Surrogate-model predictions

crystal  method  remark  ideal work of separation [J/m2]
Ag (111) grown on MnPt (001)  ML-r2SCAN+rVV10  -  2.7
RbAu (110) grown on tetragonal GeO2 (110)  ML-r2SCAN+rVV10  -  0.7
CoPt (100) grown on CoB (210)  ML-r2SCAN+rVV10  -  4.2
ThRh3 (100) grown on VN (100)  ML-r2SCAN+rVV10  -  3.6
Pm-3m ZrRh3(110) on P42/mnm SnO2(110)  ML-r2SCAN+rVV10  this method failed a lab check: work of separation  2.3
P63/mmc Sr(10-10) on P63/mmc Dy(10-10)  ML-r2SCAN+rVV10  -  1.2
ZrRu (100) grown on TaSi2 (0001)  ML-r2SCAN+rVV10  -  4.9
YbPd (111) grown on β-Co (100)  ML-r2SCAN+rVV10  -  2.7
MoSi2 (101) grown on Ga (111)  ML-r2SCAN+rVV10  -  2.4
Fe (110) grown on CrB4 (101)  ML-r2SCAN+rVV10  -  4.3
Al3Sc(111) on CaZrO3(001) (orthorhombic perovskite structure)  ML-r2SCAN+rVV10  this method failed a lab check: a work of adhesion's change between two substrates  1.3
P4/mmm TiAl(101) on P63/mmc Ho(10-10)  ML-r2SCAN+rVV10  -  2.8